However they are worded, all statements below give machine-learned estimates of the named method's results, not calculations or measurements. Some random noise has been added.

At the ML-predicted r2SCAN level, the solute segregation energy (energy with the dopant at its preferred interface site less that with it in the semiconductor) for an interstitial S atom at the interface of Si(001) with an overlayer of Hf5Ge3 (remark: an idealized interface) is about -2.68 eV.
ML-predicted r2SCAN puts the interface segregation energy (lowest-energy interface site minus semiconductor bulk site) for the Mg-on-Ge substitution at the junction of WSi2 (MoSi2 type) and Ge(110) (remark: an idealized interface) at -2.27 eV.
ML-predicted r2SCAN predicts the interfacial segregation energy (energy at the preferred interface site, taking the semiconductor interior as zero) for Ir2Si (Co2Si type) on Si(111) with the N-on-Si substitution at the interface (remark: an idealized interface) to be -1.5 eV.
Question: For Pt(111)/LiNbO3(11-20) (lithium niobate structure) with 3.7 atoms/nm² of C between film and substrate (remark: this method failed a lab check: a work of adhesion's change between two substrates), what is the relaxed film-substrate work of separation in ML-predicted r2SCAN+rVV10? Answer: about 0.9 J/m².
Method: ML-predicted HSE06; property: interstitial trapping energy; structure: interstitial S trapped by the dopant-decorated vacancy Se3V in silicon (remark: all defects neutral); value: 1.85 eV.
